Estimates for ideal, clean interfaces

compound & method & remark & work of separation [J/m²] \\
\hline
cubic ThRh$_{3}$(111) grown on rhombohedral Pt$_{2}$Te$_{3}$(0001) & ML-r²SCAN+rVV10 & - & 2.1 \\
trigonal TiTe$_{2}$(0001) grown on rhombohedral MgTiO$_{3}$(0001) & ML-r²SCAN+rVV10 & this method failed a lab check: work of separation & 0.4 \\
YB-terminated YB$_{2}$(11−21)/RuAl(110) interface & ML-r²SCAN+rVV10 & this method has passed no lab check, and failed one on pairs that react & 3.9 \\
I4/mmm Pt2Si(112) on Fm-3m CaO(100) & ML-r²SCAN+rVV10 & this method failed a lab check: work of separation & 1.1 \\